Estimates, from a fitted model

For each compound: ML-estimated band gap energy [electron volts]; ML-estimated total thermal conductivity [W/(m K)]; ML-estimated Debye temperature [K]
Ge3H9PbC4N7: 3.2, 2.0, 277
VMg2BiO6: 2.9, 2.2, 393
monoclinic As1.8O3P0.2 (No. 14): 4.1, 1.8, 260
ZnSbSe3 (R-3): 1.5, 1.0, 183
SrGa1.8In0.2Te4: 1.1, 0.9, 176
RbLa2Ag3Te5: 1.4, 0.56, 162
Y2Fe4O9: 1.9, 6.5, 556
Rb2Hg3Se4: 2.0, 0.38, 130
Ba3Ag2Ge2Te8: 0.76, 0.46, 160
Cd0.05Al0.95Sb0.95Te0.05: 1.6, 12, 276
KSrTl5O9: 2.1, 1.8, 249
BrOY: 5.8, 3.9, 261
Ba4Tb2Ni2O9: 2.2, 1.8, 309
PbSe0.19S0.81: 0.36, 1.4, 182
CoMnO2: 3.0, 6.5, 468
RuS1.91Se0.04: 1.4, 17, 540
monoclinic Cr5NaS8 (No. 12): 1.1, 2.4, 359
Na2ZnCr4H4O16: 2.3, 1.8, 357
Nd4SnRu4O16: 0.52, 2.4, 451
monoclinic Na0.6K0.4AsSe2 (No. 9): 1.9, 0.9, 171
FIrS: 1.7, 12, 243
KSc0.25Fe0.75Se2O6: 2.7, 1.9, 297
S2SiP: 2.6, 6.3, 234
cubic Mg0.19Ca0.81O (No. 225): 6.6, 11, 662